trigonal InSiTe3(0001) on tetragonal SnO2(100)
functional: ML-r2SCAN+rVV10 with HSE06 band edges
VBO (InSiTe3 relative to SnO2): 3.10 eV

I-42d CuInS2(110) on Pnma GdAlO3(001), fit 3
functional: ML-r2SCAN+rVV10 with HSE06 band edges
remark: 4f levels left out
VBO (CuInS2 relative to GdAlO3): 2.48 eV

orthorhombic Sc2Se3(001) on tetragonal SnO2(100)
functional: ML-r2SCAN+rVV10 with HSE06 band edges
VBO (Sc2Se3 relative to SnO2): 3.11 eV

chalcopyrite CuAlTe2(103) on hexagonal BaAgSb(0001)
functional: ML-r2SCAN+rVV10 with HSE06 band edges
VBO (CuAlTe2 relative to BaAgSb): -1.23 eV

P63/mmc LiO(11-20) on Fm-3m CaO(100), fit 2
functional: ML-r2SCAN+rVV10 with HSE06 band edges
VBO (LiO relative to CaO): -0.48 eV

Fm-3m AgBr(100) on Fdd2 PtF4(100)
functional: ML-r2SCAN+rVV10 with HSE06 band edges
VBO (AgBr relative to PtF4): 1.61 eV

cubic KZnF3(110) on α-CaF2(111)
functional: ML-r2SCAN+rVV10 with HSE06 band edges
VBO (KZnF3 relative to CaF2): 1.23 eV

Fm-3m NaCl(100) on P21/c SrNb2O6(010)
functional: ML-r2SCAN+rVV10 with HSE06 band edges
VBO (NaCl relative to SrNb2O6): -0.16 eV

R-3m CuAlO2(01-12) on F-43m InP(100)
functional: ML-r2SCAN+rVV10 with HSE06 band edges
VBO (CuAlO2 relative to InP): -1.03 eV

rhombohedral La2GeI2(0001) on tetragonal BaTiO3(210)
functional: ML-r2SCAN+rVV10 with HSE06 band edges
VBO (La2GeI2 relative to BaTiO3): 1.32 eV

tetragonal AgGaSe2(101) on cubic BaSnO3(100), coincidence cell 3
functional: ML-r2SCAN+rVV10 with HSE06 band edges
VBO (AgGaSe2 relative to BaSnO3): 1.99 eV

Pnma SnSe(100) on Pa-3 PtP2(100)
functional: ML-r2SCAN+rVV10 with HSE06 band edges
VBO (SnSe relative to PtP2): 0.12 eV

α-CaF2(111) on orthorhombic MgSiN2(100)
functional: ML-r2SCAN+rVV10 with HSE06 band edges
VBO (CaF2 relative to MgSiN2): -4.25 eV

Fm-3m PbF2(110) on Cmc21 Si2N2O(110), fit 3
functional: ML-r2SCAN+rVV10 with HSE06 band edges
VBO (PbF2 relative to Si2N2O): -0.92 eV

cubic SrF2(110) on cuprite Cu2O(110)
functional: ML-r2SCAN+rVV10 with HSE06 band edges
VBO (SrF2 relative to Cu2O): -4.80 eV

cubic ZrO2(110) on rhombohedral Bi2Te3(0001)
functional: ML-r2SCAN+rVV10 with HSE06 band edges
VBO (ZrO2 relative to Bi2Te3): -1.29 eV

rhombohedral BaNiF6(11-20) on orthorhombic SrSi6N8(010)
functional: ML-r2SCAN+rVV10 with HSE06 band edges
VBO (BaNiF6 relative to SrSi6N8): -2.65 eV

I41/amd BaCu2O2(001) on Imma MgB7(010)
functional: ML-r2SCAN+rVV10 with HSE06 band edges
VBO (BaCu2O2 relative to MgB7): -0.89 eV

rhombohedral AgScO2(0001) on orthorhombic LaOS(110)
functional: ML-r2SCAN+rVV10 with HSE06 band edges
VBO (AgScO2 relative to LaOS): -1.12 eV

cubic BeS(100) on tetragonal SrHBr(001)
functional: ML-r2SCAN+rVV10 with HSE06 band edges
VBO (BeS relative to SrHBr): 0.71 eV

tetragonal PtS(100) on cubic PbF2(111)
functional: ML-r2SCAN+rVV10 with HSE06 band edges
VBO (PtS relative to PbF2): 2.83 eV

trigonal Mg3Sb2(0001) on cubic RbCl(110)
functional: ML-r2SCAN+rVV10 with HSE06 band edges
VBO (Mg3Sb2 relative to RbCl): 4.98 eV

cubic BaZrO3(100) on cubic PbTe(100)
functional: ML-r2SCAN+rVV10 with HSE06 band edges
VBO (BaZrO3 relative to PbTe): -2.39 eV

cubic SrO(100) on monoclinic MgWO4(010)
functional: ML-r2SCAN+rVV10 with HSE06 band edges
VBO (SrO relative to MgWO4): 1.61 eV